Ge₆Sb₃As₂PAu₄ (I4̄m2, No. 119); ML-DFT (r2SCAN); E_form (SOC) 0.0 eV/atom